# Output of a DFT surrogate for materials that may not exist (not first-principles results)

Compound  Method  Remark  n-type barrier height [eV]
1L InSe/Fe (110)  ML-r²SCAN+rVV10 with HSE06 band edges  this method failed a lab check  0.65
1L MoS2/graphite  ML-r²SCAN+rVV10 with HSE06 band edges  this method failed a lab check  0.37
1L Sb2Te3/Co (10-10)  ML-r²SCAN+rVV10 with HSE06 band edges  this method failed a lab check  -0.26
1L MoS2/Ga (010)  ML-r²SCAN+rVV10 with HSE06 band edges  this method failed a lab check  0.53
1L BiOCl/Ru (10-10)  ML-r²SCAN+rVV10 with HSE06 band edges  this method failed a lab check  -0.29
monolayer WSSe (S side down) on Rh(111)  ML-r²SCAN+rVV10 with HSE06 band edges  this method failed a lab check  0.80
1L PdS2/ZrSiS  ML-r²SCAN+rVV10 with HSE06 band edges  this method failed a lab check  0.83
monolayer MoSSe (S side down) on TaC(100)  ML-r²SCAN+rVV10 with HSE06 band edges  this method failed a lab check  0.18
1L Bi2Se3/TaN (110)  ML-r²SCAN+rVV10 with HSE06 band edges  this method failed a lab check  -0.52
1L ZrS2/Ir (110)  ML-r²SCAN+rVV10 with HSE06 band edges  this method failed a lab check  0.69
1L BiOI/PdBi2  ML-r²SCAN+rVV10 with HSE06 band edges  this method failed a lab check  -0.48
monolayer ZrSe3 on Cu(100)  ML-r²SCAN+rVV10 with HSE06 band edges  this method failed a lab check  0.27
monolayer PdS2 on Os(0001)  ML-r²SCAN+rVV10 with HSE06 band edges  this method failed a lab check  0.80
1L TiS3/NbC (100)  ML-r²SCAN+rVV10 with HSE06 band edges  this method failed a lab check  0.11
1L SnS/PtTe2  ML-r²SCAN+rVV10 with HSE06 band edges  this method failed a lab check  1.15
1L SnO/Al (100)  ML-r²SCAN+rVV10 with HSE06 band edges  this method failed a lab check  1.65
1L PtS2/Os (10-10)  ML-r²SCAN+rVV10 with HSE06 band edges  this method failed a lab check  1.52
1L GeS/NiAl (110)  ML-r²SCAN+rVV10 with HSE06 band edges  this method failed a lab check  1.15
1L WS2/CuZn (110)  ML-r²SCAN+rVV10 with HSE06 band edges  this method failed a lab check  0.56
1L PtTe2/Ru (10-10)  ML-r²SCAN+rVV10 with HSE06 band edges  this method failed a lab check  1.10
1L SnS2/Pt (110)  ML-r²SCAN+rVV10 with HSE06 band edges  this method failed a lab check  0.34
1L ZrSe2/Sb (01-12)  ML-r²SCAN+rVV10 with HSE06 band edges  this method failed a lab check  0.23
1L Sb2Te3/ZrN (100)  ML-r²SCAN+rVV10 with HSE06 band edges  this method failed a lab check  -0.44
monolayer MoSSe (Se side down) on Mo(100)  ML-r²SCAN+rVV10 with HSE06 band edges  this method failed a lab check  0.82